Machine-learning estimates (not simulated directly)

orthorhombic Mg2GeSiN4 in Pmn2_1, no. 31; ML-r2SCAN+rVV10; mean κ_lat at 300 K with no phonon–isotope scattering (r2SCAN phonon BTE): 71 W/mK
BiTiO3 in Pnma, at 300 K; ML-r2SCAN+U; lattice contribution to thermal conductivity in the isotopically pure limit: 2.57 W/mK
B5C3N4 in R-3m; ML-r²SCAN; mean κ_lat at 300 K with no phonon–isotope scattering (r2SCAN phonon BTE): 235 W/mK
Rb2Zr(IO3)6 in R-3, at 300 K; ML-r²SCAN; lattice contribution to thermal conductivity in the isotopically pure limit: 1.05 W/mK
orthorhombic CsLuMgTe3 in Cmcm, no. 63; ML-r²SCAN; mean κ_lat at 300 K with no phonon–isotope scattering (r2SCAN phonon BTE): 1.02 W/mK
rhombohedral Rb3NaLi8Ce4Bi8 in R32, no. 155, at 300 K; ML-r2SCAN+rVV10; lattice contribution to thermal conductivity in the isotopically pure limit: 1.76 W/mK
rhombohedral Li4Ta3NbO12 in R3, no. 146, at 300 K; ML-r²SCAN; lattice contribution to thermal conductivity in the isotopically pure limit: 4.5 W/mK
monoclinic Ba2Mg3Cl10 in C2/m, no. 12; ML-r²SCAN; mean κ_lat at 300 K with no phonon–isotope scattering (r2SCAN phonon BTE): 0.70 W/mK
Li2Tl4SbIrO12 in Aem2, at 300 K; ML-r²SCAN; lattice contribution to thermal conductivity in the isotopically pure limit: 2.05 W/mK
monoclinic Cs5KTi2O7 in Pc, no. 7, temperature: 300; ML-r²SCAN; mean κ_lat at 300 K with no phonon–isotope scattering (r2SCAN phonon BTE): 0.50 W/mK
LuZn3N3 in P63/mmc, at 300 K; ML-r²SCAN; lattice contribution to thermal conductivity in the isotopically pure limit: 5.9 W/mK
rhombohedral Ca4Mg2Si3O12 in R3m, no. 160, at 300 K; ML-r²SCAN; lattice contribution to thermal conductivity in the isotopically pure limit: 2.03 W/mK
double perovskite Ca2InTaO6, at 300 K; ML-r²SCAN; lattice contribution to thermal conductivity in the isotopically pure limit: 4.9 W/mK
AgBiSbAsS3 in P3; ML-r2SCAN+D4; mean κ_lat at 300 K with no phonon–isotope scattering (r2SCAN phonon BTE): 0.66 W/mK
triclinic CaGa2P5 in P-1, no. 2, at 300 K; ML-r²SCAN; lattice contribution to thermal conductivity in the isotopically pure limit: 3.9 W/mK
monoclinic In8GeSb4O20 in P2_1, no. 4; ML-r²SCAN; mean κ_lat at 300 K with no phonon–isotope scattering (r2SCAN phonon BTE): 2.31 W/mK
MgTaNbO6 in C2/c, at 300 K; ML-r2SCAN+U; lattice contribution to thermal conductivity in the isotopically pure limit: 4.5 W/mK
MnBeS2 in P-4m2, at 300 K; ML-r2SCAN+rVV10; lattice contribution to thermal conductivity in the isotopically pure limit: 28.5 W/mK
tetragonal Ba4In6Ge3Te9 in I-42d, no. 122, at 300 K; ML-r2SCAN+rVV10; lattice contribution to thermal conductivity in the isotopically pure limit: 0.34 W/mK
Na2AlO(BO3) in P21/c, at 300 K; ML-r²SCAN; lattice contribution to thermal conductivity in the isotopically pure limit: 2.11 W/mK
monoclinic KAsP2O7 in C2/c, no. 15, at 300 K; ML-r²SCAN; lattice contribution to thermal conductivity in the isotopically pure limit: 1.12 W/mK
Cs2TeSe4 in C2, temperature: 300; ML-r²SCAN; mean κ_lat at 300 K with no phonon–isotope scattering (r2SCAN phonon BTE): 0.47 W/mK
orthorhombic Ca5Si2O8(SeO4) in Pnma, no. 62; ML-r²SCAN; mean κ_lat at 300 K with no phonon–isotope scattering (r2SCAN phonon BTE): 1.28 W/mK
Ag2AsSe3 in P21/c, at 300 K; ML-r2SCAN+rVV10; lattice contribution to thermal conductivity in the isotopically pure limit: 0.39 W/mK